- InAlSb (12.5% In)/In0.6875Ga0.3125As0.875Sb0.125, strained to GaSb (110): ML-HSE06 + spin-orbit coupling (remark: this method failed a lab check) electron barrier from the first layer into the second -1.38 eV
- InP/Hg0.3125Zn0.5Mg0.1875S0.5625Te0.4375, strained to InP (001): ML-HSE06 + spin-orbit coupling (remark: this method failed a lab check) electron barrier from the first layer into the second 0.02 eV
- InAlAs (37.5% In)/InAlAs (62.5% In), strained to In0.25Al0.75As (110): ML-HSE06 + spin-orbit coupling (remark: this method failed a lab check) electron barrier from the first layer into the second -0.32 eV
- GaAsSb (37.5% Sb)/InP, strained to GaP (001): ML-HSE06 + spin-orbit coupling (remark: this method failed a lab check) electron barrier from the first layer into the second -0.26 eV
- In0.5Ga0.5As0.9375Sb0.0625/InGaAs (31.25% In), strained to GaP (001): ML-HSE06 + spin-orbit coupling (remark: this method failed a lab check) electron barrier from the first layer into the second 0.16 eV
- GaAs0.75Sb0.25/Al0.625Ga0.375As0.4375Sb0.5625 on GaSb(001): ML-HSE06 + spin-orbit coupling (remark: this method failed a lab check) electron barrier from the first layer into the second 0.84 eV
- InAs/InAlP (56.25% In), strained to InP (110): ML-HSE06 + spin-orbit coupling (remark: this method failed a lab check) electron barrier from the first layer into the second 0.75 eV
- AlPSb (37.5% Sb)/GaAs, strained to Ge (110): ML-HSE06 + spin-orbit coupling (remark: this method failed a lab check) electron barrier from the first layer into the second 0.15 eV